ML-r²SCAN+rVV10 predicts that C10H18Fe2N4O10 in P-1 has a C12 of 18 GPa.